Surrogate-model predictions

When the complex formed by a Ta-on-Al substitution and a Se-on-O substitution (TaAl–SeO) in sapphire (Al2O3) is calculated with surrogate HSE06 hybrid DFT (remark: shallow levels aren't counted), the E_CBM - E(1+/0) is 2.42 eV.